Source of all values: a machine-learned model estimating the named method's output, not calculations or measurements. Some random noise has been added.

The work of separation after relaxation for the CuAu(101)/rock salt-type TaC(001) junction incorporating Zr at an areal density of 5.0 nm^-2 (remark: this method has passed no lab check, and failed one on pairs that react), according to ML-predicted r2SCAN+rVV10, is about 2.9 J/m².
Going by ML-predicted r2SCAN, the interfacial work of separation for Ag(111) on Ti-ended Ti5Si3(10-11) (Mn5Si3 structure) with C at 6.6 atoms per nm² between them (remark: not checked against measurements) should be 1.2 J/m2.
The ML-predicted HSE06 number for the pairwise binding energy of one Sn atom in place of a host Ge atom immediately neighbouring a single Cu atom replacing Si in SiGe, ordered as zinc blende (the real alloy is random) (remark: all defects neutral) is 0.0 eV.
We consider Au(001) bonded to Nb2C(01-12) (anti-CdI2 structure) with O at a coverage of 0.43 ML in between (remark: not checked against measurements), for which the ML-predicted r2SCAN impurity-modified work of separation is 1.10 J/m2.
[ML-predicted r2SCAN] The best-site segregation energy for Sb substituting for Si located at the SiGe3(001)/amorphous Hf0.7Ga0.3O1.85 boundary (remark: an idealized interface; a learned potential made the glass) is -0.8 eV.
Property: interface segregation energy (referenced to the dopant inside the semiconductor, negative if the best interface site attracts it); system: one Hf atom in an interstitial position at the YB2/Si(001) interface (remark: an idealized interface); ML-predicted r2SCAN value: -2.2 eV.
In the case of a pair of adjacent defects in zinc-blende CdTe comprising F on the Te sublattice and Fe occupying one Cd site (remark: all defects neutral), the defect-defect binding energy from ML-predicted HSE06 is about 0.2 eV.
The ML-predicted r2SCAN+rVV10 functional places the work of separation (relaxed, with the impurity staying on whichever surface gives the lower energy) for C-ended W2C(110) (ζ-Fe2N structure) coated with W(110), with 8.8 B atoms per square nanometre at the boundary (remark: this method has passed no lab check, and failed one on pairs that react) at 3.6 J/m2.
Turning to an interface holding an amount of Cl equivalent to 0.17 ML between Li(110) and N-ended Ta2N(-12-11) (ε-Fe2N structure) (remark: not checked against measurements), the ML-predicted r2SCAN work of separation (relaxed separated slabs minus the joined interface, per unit area, with the impurity on its preferred side) amounts to about 2.17 J/m².
Evaluating the binding energy (separated minus paired, all defects neutral) for a complex of the Cr_i defect and a single C atom replacing Ge at nearest-neighbour separation in germanium with ML-predicted HSE06 gives 1.71 eV.
Within the ML-predicted r2SCAN+rVV10 approximation, the relaxed adhesion energy (work per area to split the interface, minimized over which surface keeps the impurity) for the Ag(111)/Pd2Si(10-11) (Fe2P structure) interface with B at 8.2 atoms per nm² (remark: this method has passed no lab check, and failed one on pairs that react) takes the value 1.9 J/m².
According to ML-predicted r2SCAN, the segregation energy (minimum dopant energy over interface sites minus its energy within the semiconductor) for the Zn interstitial at the Lu5Si3 (relaxed from COD 7222809)/Si(001) interface (remark: an idealized interface) equals -2.1 eV.
